Estimates, from a fitted model

# ML-estimated thermal conductivity [W/(m K)]; ML-estimated Debye temperature θ_D [kelvin]
SnH16I4O8: 1.18 204
CdTe0.27S0.73: 3.31 193
Cs6Sr3SiP6O23: 1.01 310
Mo6PbTe14: 4.22 178
La2GdI9: 0.54 132
RbCsS: 0.75 139
monoclinic Yb2Er2Lu2Pt6O21 (space group C2/m): 4.18 349
Ca4GdLa3O10: 1.41 421
HfFeSb: 10.0 291
Cr2V0.8Nb0.2Te4: 1.52 202
LaAu0.96Hg0.04Sb: 1.32 218
ReP4HPb4O18: 1.22 278
KTaS3: 1.25 222
Tb2(PtO3)3: 6.8 390
TlPS2: 1.13 155
TaHgSe3: 0.76 168
Y4Zr3O9F6: 3.00 483
Ti2GeC0.8Hf0.2: 19.4 520
SnTe2: 1.66 153
LiEuF4: 3.55 357
OSbZn: 4.39 253
AgBiF6Na2: 0.59 251
PrBi5ClO11: 0.81 236
SmGaP2: 3.57 347
Li3SnP7: 2.93 395
monoclinic Sr5.75Zn0.25Te5S (space group C2/m): 2.06 210
CuCo0.22Sn1.78S4: 1.25 274
BaH12O11Si2: 1.15 411
AgBiF2S: 0.57 207
AgSbSeO: 0.64 220
Rb2SN4Cl2O8: 0.99 194
In2CoSe4: 2.17 194